Formula; Space group; Case; Functional; Remark; Result
W6O(111) slab; P4_2/mnm; -; ML-r2SCAN; -; surface energy per unit area 2.8 J/m^2
Sr2AgSbO6; P21/m; -; ML-r2SCAN; -; electron effective mass 1.8 m_0
InxGa1−xP (x = 0.75)/Hg0.25Cd0.75S0.4375Se0.5625 heterojunction, pseudomorphic on GaAs(001); -; -; ML-HSE06 + SOC; this method failed a lab check; conduction band discontinuity ΔEc (positive if higher in Hg0.25Cd0.75S0.4375Se0.5625) -0.8 eV
AuIn3Al2Sc3La12; P4/mmm; -; ML-r2SCAN; -; plasma frequency 2.1 eV
crystalline Ti3HfN4/a-HfO2 gate stack, with 2 interfacial O atoms per nm²; -; -; ML-r2SCAN; a learned potential made the glass; work of separation with slabs frozen at the interface geometry 3.5 J/m^2
Rh(001)/Ta2O5(100); -; -; ML-r²SCAN+rVV10 with HSE06 band edges; -; n-type barrier height 1.4 eV
Ni7Ta3Sb2(001) slab; P-4m2; -; ML-r2SCAN; -; surface energy per unit area 0.1 J/m^2
CsAgMgTe2; I-4m2; -; ML-r²SCAN+rVV10; without LO-TO splitting; highest phonon wavenumber at q = 0 (without LO–TO splitting) 256 cm⁻¹
Au2Sr4BaO8; I4/mmm; Ba_{Au} defect, in the growth that favours it most; ML-r²SCAN with HSE06 band edges; further charges may be stable; E_form (EF at midgap) 4.3 eV
VTeS; C2/m; -; ML-HSE06; -; estimated Eg 0.0 eV
amorphous Al50Hf26Ta18Ti6 oxide; -; -; ML-r²SCAN with HSE06's shift; "a learned potential made the glass; this method failed a lab check"; estimated Tauc optical gap 4.6 eV
tantalum trisulfide (TaS3); Cmcm; (010) surface; ML-r²SCAN+rVV10; -; WF 5.4 eV
Ta3Se2S4(11-23) slab; P3m1; -; ML-r2SCAN; -; WF 5.5 eV
MgCa2As2; Cmc2_1; La_{Ca} defect; ML-r²SCAN+rVV10 with HSE06 band edges; further charges may be stable; (+1/0) charge transition level above the VBM 1.9 eV
KSrYbSc12SiS23; P21; K on Yb's site, in the growth that favours it most; ML-r²SCAN+rVV10 with HSE06 band edges; further charges may be stable; E_form (EF at midgap) 1.5 eV
amorphous Mg46Si43Ti6Sc5 oxide; -; -; ML-r2SCAN; a learned potential made the glass; estimated band gap Eg including band-tail states 3.5 eV